Estimates for ideal, clean interfaces

According to ML-r²SCAN+rVV10, TiSb2(110) [I4/mcm] on a Co(0001) [P6_3/mmc] substrate has a work of separation (WoS) of 2.9 J m-2.
At the ML-r²SCAN+rVV10 level, Y3Ge5(001) [Fdd2] on a TiGa3(001) [I4/mmm] substrate shows a work of separation (WoS) of 2.2 J m-2.
According to ML-r²SCAN+rVV10, Zr5Ge3(10-10) [P6_3/mcm] on a PrPt2(100) [Fd-3m] substrate has a work of separation (WoS) of 3.5 J m-2.
At the ML-r²SCAN+rVV10 level, IrGe(011) [Pnma] on a KPrO2(10-14) [R-3m] substrate (remark: this method failed a lab check: work of separation) shows a work of separation (WoS) of 1.1 J m-2.
At the ML-r²SCAN+rVV10 level, Cmcm CsCuO(100) on R-3m B(01-12) shows a work of separation (WoS) of 1.7 J m-2.
According to ML-r²SCAN+rVV10, Rh(111) [Fm-3m] on a KLaS2(10-14) [R-3m] substrate (remark: this method failed a lab check: work of separation) has a work of separation (WoS) of 1.5 J m-2.
At the ML-r²SCAN+rVV10 level, PdTe(10-10) [P6_3/mmc] on a NbP(001) [I4_1md] substrate shows a work of separation (WoS) of 2.8 J m-2.
At the ML-r²SCAN+rVV10 level, Immm Ti3B4(001) on Pnma Sr3SiO(010) (remark: this method failed a lab check: work of separation) shows a work of separation (WoS) of 1.1 J m-2.
According to ML-r²SCAN+rVV10, Gd3BiO3(100) [C2/m] on a PdS2(001) [Pbca] substrate has a work of separation (WoS) of 1.2 J m-2.
At the ML-r²SCAN+rVV10 level, Pm-3m ThRh3(111) on Pm-3m ZrIr3(111) shows a work of separation (WoS) of 4.8 J m-2.
At the ML-r²SCAN+rVV10 level, WC(10-10) [P-6m2] on a Li3As(10-11) [P6_3/mmc] substrate (remark: this method failed a lab check: work of separation) shows a work of separation (WoS) of 1.4 J m-2.
According to ML-r²SCAN+rVV10, TaS2(0001) [P6_3/mmc] on a MgB7(001) [Imma] substrate (remark: this method failed a lab check: work of separation) has a work of separation (WoS) of 1.4 J m-2.